aluminum (111) on yttrium orthoaluminate (100) | ML-r2SCAN+rVV10 | interfacial distance 2.03 Å
Cu<sub>5</sub>Pd<sub>10</sub>Se<sub>2</sub> (space group P3m1) | ML-r2SCAN+rVV10 | interband ε<sub>2</sub> at 3 eV 11.5